Estimates, from a fitted model

# ML-estimated elastic constant C11 [GPa]; ML-estimated Young's modulus [GPa]; ML-estimated thermal conductivity [W/(m K)]; ML-estimated Debye temperature [K]; ML-estimated Knoop hardness [HV]
Ga₈Fe₄Ce = 198, 150, 8.9, 344, 648
RbCd₀.₉₆Ba₀.₀₄F₃ = 109, 63, 2.68, 295, 143
Ni54Cd23Ga23 = 181, 130, 43.0, 292, 370
Zn₃Si = 125, 90, 48.1, 310, 412
HP₃Se₂O₁₂ = 81, 53, 2.13, 343, 397
LuNi2O2C = 303, 180, 13.1, 347, 894
MoNbV0.95I0.05 = 321, 170, 42.1, 345, 493
Ba₅B₄S₁₁ = 48.6, 43, 1.23, 231, 233